ML estimates.

Formula	Space group	Method	Daylight transmission at 10 nm thickness [%]
Au₂Ca₅Pt₂	Cmce	ML-DFT-r2SCAN	40.8
AsAuPt₄	F4̄3m	ML-DFT-r2SCAN	18.8
Ga₃Mg₂Pt₄Y	P4̄m2	ML-DFT-r2SCAN	30.5
Al₁₃Mn₃	R3c	ML-DFT-r2SCAN	13.8
In₄SnY	F4̄3m	ML-DFT-r2SCAN	14.6
Fe₆Ni₆PdPt₂Ti₃	P6₃/mmc	ML-DFT-r2SCAN	14.7
Nd3Cu4Si4Ni12Au3	Immm	ML-DFT-r2SCAN	26.3
Cr₆Sb₅	R3̄c	ML-DFT-r2SCAN	28.0